# ML estimates for materials that may not exist (not simulated directly)

With ML-r2SCAN+rVV10, quasi-harmonic to first order, we obtain for La2PtSc10 (No. 139) a r2SCAN-calculated average linear thermal expansivity at T = 300 K of 10 ppm/K.

Calculations on B and Cs on each other's sites in CsLi2BS3 (Pnma) (charge: 0) with ML-r2SCAN meta-GGA yield an antisite pair formation energy (nearby sites) of 4.0 eV.

With ML-r2SCAN meta-GGA, we obtain for In2CrPuO8 (0 1 0) (No. 65) a surface energy per unit area of 0.6 J/m^2.

Calculations on Ba2Th3 (No. 123) with ML-r2SCAN+rVV10 yield a Drude plasma frequency of 2.9 eV.